{"compound": "Ga2 O5 Se2 Zr2", "space_group": "No. 2", "method": "ML-r²SCAN", "average LTC at room temperature excluding isotope scattering, from r2SCAN Boltzmann transport calculations [W/(m K)]": 6.6}
{"compound": "Gd1 O5 Pd1 Sm1 Sr1", "space_group": "No. 154", "method": "ML-r²SCAN", "average LTC at room temperature excluding isotope scattering, from r2SCAN Boltzmann transport calculations [W/(m K)]": 2.41}
{"compound": "As3 Cu1 Ge2 S3", "space_group": "No. 1", "system": "at 300 K", "method": "ML-r2SCAN+rVV10", "κ_lat without phonon-isotope scattering [W/(m K)]": 6.4}
{"compound": "Ag2 Ge1 Mg1 Te4", "space_group": "No. 7", "method": "ML-r2SCAN+rVV10", "average LTC at room temperature excluding isotope scattering, from r2SCAN Boltzmann transport calculations [W/(m K)]": 0.69}
{"compound": "ordered CaHf₀.₅Ti₀.₅N₂", "space_group": "No. 10", "system": "at 300 K", "method": "ML-r²SCAN", "κ_lat without phonon-isotope scattering [W/(m K)]": 5.6}
{"compound": "As2 Cd1 Sr2", "space_group": "No. 36", "method": "ML-r²SCAN", "average LTC at room temperature excluding isotope scattering, from r2SCAN Boltzmann transport calculations [W/(m K)]": 1.76}
{"compound": "Ca2 Li1 O6 Pu1 Sn1", "space_group": "No. 2", "system": "at 300 K", "method": "ML-r²SCAN", "κ_lat without phonon-isotope scattering [W/(m K)]": 2.76}
{"compound": "Cr1 Mn1 O3", "space_group": "No. 24", "system": "at 300 K", "method": "ML-r2SCAN+U", "κ_lat without phonon-isotope scattering [W/(m K)]": 21.9}
{"compound": "Gd3MgAlS7", "space_group": "P63", "system": "at 300 K", "method": "ML-r2SCAN+rVV10", "κ_lat without phonon-isotope scattering [W/(m K)]": 2.04}
{"compound": "Bi6 Cr1 Cu3 S12", "space_group": "No. 10", "system": "temperature: 300", "method": "ML-r2SCAN+rVV10", "average LTC at room temperature excluding isotope scattering, from r2SCAN Boltzmann transport calculations [W/(m K)]": 1.14}
{"compound": "Au3 Cs3 Rb2 S10 Zn2", "space_group": "No. 127", "method": "ML-r2SCAN+rVV10", "average LTC at room temperature excluding isotope scattering, from r2SCAN Boltzmann transport calculations [W/(m K)]": 0.62}
{"compound": "ErI3", "space_group": "Pnna", "system": "at 300 K", "method": "ML-r2SCAN+rVV10", "κ_lat without phonon-isotope scattering [W/(m K)]": 0.72}
{"compound": "As5 Na8 P1 Te1 Zn2", "space_group": "No. 156", "method": "ML-r²SCAN", "average LTC at room temperature excluding isotope scattering, from r2SCAN Boltzmann transport calculations [W/(m K)]": 1.10}
{"compound": "Ag3 Au2 Ba1 La1 S9 Sn2", "space_group": "No. 62", "system": "at 300 K", "method": "ML-r2SCAN+rVV10", "κ_lat without phonon-isotope scattering [W/(m K)]": 0.51}
{"compound": "Sr2Sn2Se3S3", "space_group": "P-6", "system": "at 300 K", "method": "ML-r2SCAN+rVV10", "κ_lat without phonon-isotope scattering [W/(m K)]": 1.02}
{"compound": "In15 Re1 S8 Se16", "space_group": "No. 1", "method": "ML-r2SCAN+rVV10", "average LTC at room temperature excluding isotope scattering, from r2SCAN Boltzmann transport calculations [W/(m K)]": 0.86}
{"compound": "Ag1 Mg1 S1 Te2 Y1", "space_group": "No. 63", "system": "at 300 K", "method": "ML-r2SCAN+rVV10", "κ_lat without phonon-isotope scattering [W/(m K)]": 1.22}
{"compound": "MnH₂C₆O₄S", "space_group": "No. 15", "system": "at 300 K", "method": "ML-r2SCAN+rVV10", "κ_lat without phonon-isotope scattering [W/(m K)]": 1.75}
{"compound": "Al3 Se3 Te1", "space_group": "No. 148", "system": "at 300 K", "method": "ML-r2SCAN+rVV10", "κ_lat without phonon-isotope scattering [W/(m K)]": 4.0}
{"compound": "O3 Ti1 Zn1", "space_group": "No. 148", "system": "at 300 K", "method": "ML-r²SCAN", "κ_lat without phonon-isotope scattering [W/(m K)]": 5.9}
{"compound": "Be12 Ge3 K3 P13", "space_group": "No. 12", "method": "ML-r²SCAN", "average LTC at room temperature excluding isotope scattering, from r2SCAN Boltzmann transport calculations [W/(m K)]": 5.9}
{"compound": "Al2 O5 Zr1", "space_group": "No. 36", "system": "at 300 K", "method": "ML-r²SCAN", "κ_lat without phonon-isotope scattering [W/(m K)]": 7.7}
{"compound": "YCo3O6", "space_group": "C2/m", "system": "temperature: 300", "method": "ML-r²SCAN", "average LTC at room temperature excluding isotope scattering, from r2SCAN Boltzmann transport calculations [W/(m K)]": 34}
{"compound": "N5 Sc2 Ta1 Zr1", "space_group": "No. 55", "system": "temperature: 300", "method": "ML-r²SCAN", "average LTC at room temperature excluding isotope scattering, from r2SCAN Boltzmann transport calculations [W/(m K)]": 7.5}
{"compound": "Co2 Mg1 O4", "space_group": "No. 227", "system": "at 300 K", "method": "ML-r2SCAN+U", "κ_lat without phonon-isotope scattering [W/(m K)]": 70}
{"compound": "HgVO3F", "space_group": "P-1", "system": "at 300 K", "method": "ML-r²SCAN", "κ_lat without phonon-isotope scattering [W/(m K)]": 1.85}
{"compound": "Be6 O8 Sn1", "space_group": "No. 31", "system": "temperature: 300", "method": "ML-r²SCAN", "average LTC at room temperature excluding isotope scattering, from r2SCAN Boltzmann transport calculations [W/(m K)]": 30.5}
{"compound": "TiTa2O7", "space_group": "P21/c", "system": "at 300 K", "method": "ML-r²SCAN", "κ_lat without phonon-isotope scattering [W/(m K)]": 3.9}
{"compound": "Bi6 O12 Sb1", "space_group": "No. 1", "system": "temperature: 300", "method": "ML-r²SCAN", "average LTC at room temperature excluding isotope scattering, from r2SCAN Boltzmann transport calculations [W/(m K)]": 1.29}
{"compound": "CdAs2S6", "space_group": "P-31m", "system": "at 300 K", "method": "ML-r²SCAN", "κ_lat without phonon-isotope scattering [W/(m K)]": 4.0}
{"compound": "As5 Ba1 Mn4 Rb1 Zn2", "space_group": "No. 2", "system": "temperature: 300", "method": "ML-r2SCAN+rVV10", "average LTC at room temperature excluding isotope scattering, from r2SCAN Boltzmann transport calculations [W/(m K)]": 1.71}
{"compound": "ordered Mg₀.₇₅Cd₀.₂₅Cu₂SnTe₄", "space_group": "No. 111", "system": "at 300 K", "method": "ML-r2SCAN+rVV10", "κ_lat without phonon-isotope scattering [W/(m K)]": 4.2}